# Learned estimates of DFT results

crystal  theory  remark  result
K0.5Ag0.5Nb0.75Sb0.25O3/KTaO3 heterojunction on a (001) SrTiO3 substrate  an ML model of a dielectric-dependent hybrid with spin–orbit coupling  this method failed a lab check  conduction band step from K0.5Ag0.5Nb0.75Sb0.25O3 to KTaO3 0.5 eV
β-AlxIn1−xGaO3 (x = 0.75)/β-(InxLa1−x)2O3 (x = 0.125) heterojunction on a (−201) β-Ga2O3 substrate  an ML model of a dielectric-dependent hybrid with spin–orbit coupling  this method failed a lab check  conduction band step from β-Al0.75In0.25GaO3 to β-In0.25La1.75O3 0.9 eV